# Output of a DFT surrogate for materials that may not exist

Pnma Co$_{3}$C(110) covered by Cmc2$_{1}$ Si$_{2}$N$_{2}$O(100) was studied in ML-r²SCAN+rVV10 (remark: this method failed a lab check), where its work of separation equals 3.1 J m-2. amorphous Ta95Si5 oxide was studied in ML-r²SCAN with HSE06's shift (remark: a learned potential made the glass; this method failed a lab check), where its estimated Tauc gap equals 4.7 eV. Within ML-r²SCAN+rVV10 with HSE06 band edges, Ag(001)/Sn-terminated CaSnO$_{3}$(010) (orthorhombic perovskite type) is found to have an n-type Schottky barrier of 1.4 eV. a (100)-oriented AgBi$_{2}$TaTe$_{2}$O$_{10}$ surface [P$\bar{1}$] was studied in ML-DFT-r2SCAN, where its IP equals 5.1 eV. Within ML-r²SCAN with hybrid band edges, amorphous La0.5Be0.5O1.07N0.12 on GaN (remark: a learned potential made the glass; this method failed a lab check) is found to have a conduction band offset (La$_{0.5}$Be$_{0.5}$O$_{1.07}$N$_{0.12}$ minus GaN) of 1.6 eV. Within ML-DFT-HSE06, BiGaGeSe$_{4}$ [I$\bar{4}$] is found to have an estimated bandgap energy of 1.7 eV. a-SiO$_{2}$ with a crystalline Ti$_{3}$NbC$_{4}$ metal gate was studied in ML-DFT-r2SCAN (remark: a learned potential made the glass; this method failed a lab check), where its effective gate work function φ$_{m}$,eff equals 4.3 eV. The Va$_{\mathrm{S}}$ defect in BaAg$_{2}$SnSeS$_{3}$ [P1] (under the most favorable growth conditions for the defect) was studied in ML-r²SCAN+rVV10 with HSE06 band edges (remark: further charges may be stable), where its defect formation energy at mid-gap equals 1.1 eV.